crystal & symmetry & case & functional & remark & result \\
\hline
CaRh$_6$SiY$_3$ & No. 215 & - & ML-r2SCAN & - & plasma frequency ω$_p$ 3.33 eV \\
rubidium silver gold sulfide RbAg$_2$AuS$_2$ & No. 12 & - & ML-r²SCAN and r²SCAN+rVV10 & - & high-frequency dielectric constant 5.25 \\
Li(111) (Im$\bar{3}$m)/NiSi(111) (Pnma) interface & - & - & ML-r²SCAN+rVV10 & this method failed a lab check & ideal work of separation (W$_{sep}$) 2.55 J/m2 \\
Mg2IrSi & R3m & (01-18) surface & ML-RPBE & - & RPBE ΔE$_{ads}$(*O) -1.31 eV \\
thorium cadmium bromide ThCdBr$_6$ & No. 146 & - & ML-r²SCAN+U & - & estimated E$_{gap}$ 3.68 eV \\
radium strontium oxide Ra$_5$SrO$_6$ & No. 12 & Ra diffusion via vacancies, ion charge: 2, path: the easiest & ML-r²SCAN on a learned potential's paths & - & diffusion barrier 1.24 eV \\
Ca$_5$SnP$_2$O$_{12}$ & No. 138 & (102) facet, from the bulk band edges & ML-HSE06 & - & ionization potential (IP) 6.16 eV \\
a-Ge-O-N (N/(N+O) = 0.1) & - & - & an ML model of a learned potential & - & ρ$_{mass}$ 3.38 g/cc \\
Sr in Rh at 550 K & - & - & ML-r2SCAN & - & Gibbs free energy of grain boundary segregation -1.85 eV \\
sodium beryllate & No. 14 & - & ML-r2SCAN & - & average electron effective mass 0.48 m_e \\
La$_2$NiPt intermetallic & No. 38 & (010) facet & ML-r2SCAN & - & E$_{vac}$ − E$_F$ 2.53 eV \\
MgTe$_2$(100) (Pa$\bar{3}$)/NiTiO$_3$(10$\bar{1}$1) (R$\bar{3}$) heterojunction & - & - & ML-r²SCAN+rVV10 with HSE06 band edges & - & VBM of MgTe$_2$ relative to NiTiO$_3$ 2.43 eV \\